# Learned estimates of DFT results for possibly hypothetical materials (not calculations)

Ti6Mo5Ni [Cmmm] was studied in ML-r2SCAN meta-GGA, where its plasma frequency equals 4.90 eV.